# Estimates from a network trained on simulations for possibly hypothetical materials

When the LiO(101̄0)/PbSe(111) interface is calculated with ML-r2SCAN+rVV10 (remark: this method failed a lab check), the work per unit area to separate the interface into two free surfaces is 0.42 J m-2.
We ran ML-r2SCAN+rVV10 on the La₄Ti₃O₁₂(101̄4)/WO₃(001) interface (remark: this method failed a lab check) and found that its work per unit area to separate the interface into two free surfaces is 0.88 J m-2.
We ran ML-r2SCAN+rVV10 on the AlInP₂(112) [zincblende (110)]/KPrO₂(0001) interface (remark: this method failed a lab check) and found that its work per unit area to separate the interface into two free surfaces is 0.26 J m-2.
When the Cr₂AlC(101̄0)/Zr₅Si₃(101̄0) interface is calculated with ML-r2SCAN+rVV10 (remark: this method failed a lab check), the work per unit area to separate the interface into two free surfaces is 3.12 J m-2.